Within ML-r2SCAN meta-GGA, a monoclinic La2CrCoSi2B12(30-1) slab (C2) is found to have a surface energy of 1.84 J/m².